ML estimates for real and hypothetical materials.

AgLaSn in Pnma / ML-r2SCAN / plasma frequency 1.24 eV